Estimated by a model fitted to DFT

{"formula": "tetragonal zirconia-structured hafnium oxide (001)–Al3Sc (111) interface", "xc": "ML-predicted r2SCAN+rVV10", "remark": "this method failed a lab check: a work of adhesion's change between two substrates", "work of separation [J m⁻²]": 1.27}
{"formula": "Nb3B4 (001)/molybdenum (111) interface", "xc": "ML-predicted r2SCAN+rVV10", "work of separation [J m⁻²]": 4.59}
{"formula": "I4/mmm MoSi2(101) on C2/m Zn2V2O7(021)", "xc": "ML-predicted r2SCAN+rVV10", "remark": "this method failed a lab check: work of separation", "work of separation [J m⁻²]": 1.43}
{"formula": "Fm-3m Pd(100) on C2 Ni5Ge3(110)", "xc": "ML-predicted r2SCAN+rVV10", "work of separation [J m⁻²]": 3.75}
{"formula": "NbPd3 (001)/palladium monogermanide (101) interface", "xc": "ML-predicted r2SCAN+rVV10", "work of separation [J m⁻²]": 3.36}
{"formula": "dimolybdenum nitride (101)/molybdenum (110) interface", "xc": "ML-predicted r2SCAN+rVV10", "work of separation [J m⁻²]": 5.22}
{"formula": "pentatungsten trisilicide (101)–beryllium (0001) interface", "xc": "ML-predicted r2SCAN+rVV10", "remark": "this method has passed no lab check, and failed one on pairs that react", "work of separation [J m⁻²]": 3.36}
{"formula": "Cmcm TlI(010) on P-3m1 CaMg2Bi2(0001)", "xc": "ML-predicted r2SCAN+rVV10", "work of separation [J m⁻²]": 0.39}